ML-r²SCAN+U gives monoclinic SrZrVO5 (No. 15) a distance to the next conduction band of its spin of 0.12 eV.
ML-r2SCAN meta-GGA gives cubic MgCu4Ag (No. 216) a transverse sound speed of 2.41 km/s.
ML-r²SCAN+rVV10 predicts that cubic lithium chloride (100) deposited on cubic cesium hexachlorostannate (110), coincidence cell 2 has an interface dipole of 0.27 eV.
ML-r²SCAN+rVV10 predicts that monoclinic tantalum pentoxide (110) deposited on CdSb-type zinc monoarsenide (010) has a shortest distance across of 1.95 Å.